Machine-learning estimates, not calculations

InBi(001) [P4/nmm]/ScPt3(100) [Pm-3m] junction by ML-predicted r²SCAN+rVV10 -> W_sep 2.6 J m⁻²
Pm-3m TbHg(110) on Pm-3m VRh3(100) by ML-predicted r²SCAN+rVV10 -> W_sep 3.6 J m⁻²